Output of a DFT surrogate for materials that may not exist.

Calculations on a (101)-oriented surface of CdSnSe2 [#122] (from the bulk band edges) with ML-DFT-HSE06 yield an ionization potential of 5.07 eV. Calculations on SnCaMn2O6 [#121] with ML-DFT-HSE06 yield a predicted band gap of 0.84 eV. With ML-r²SCAN+rVV10 with HSE06 band edges, we obtain for a S vacancy defect (Vac(S)) in C9H9NO5S [#2] (remark: further charges may be stable) a transition level above valence band (+1/0) of 0.81 eV. Calculations on a single titanium impurity atom in Al [#229] with ML-DFT-r2SCAN yield a heat of solution from its element of -1.10 eV. Calculations on a neutral Sc vacancy defect (Vac(Sc)) in Sc2SbN [#194] (Sc-rich) with ML-DFT-r2SCAN yield a defect formation energy of 3.01 eV. Calculations on CoGaTeS [Cc] with ML-DFT-r2SCAN yield a mean lattice thermal conductivity with one isotope of each element at 300 K by the Boltzmann equation in r2SCAN of 8.2 W/(m K). With ML-DFT-r2SCAN, we obtain for the (01-15) surface of Sc3AlRh4 [R-3m] a work function of 3.59 eV. Calculations on Nd on the Hg site (Nd(Hg)) in stannite Cu2HgSnS4 with ML-r²SCAN with HSE06 band edges (remark: further charges may be stable; 4f levels left out) yield a transition level above valence band (+1/0) of 0.68 eV.